Learned estimates of DFT results for possibly hypothetical materials (not simulated directly)

Crystal  Symmetry  System  Theory  Defect formation energy [eV]
orthorhombic ordered Si0.75Ge0.25O2  C222, No. 21  neutral oxygen vacancy defect, O-rich regime  ML-r²SCAN  4.21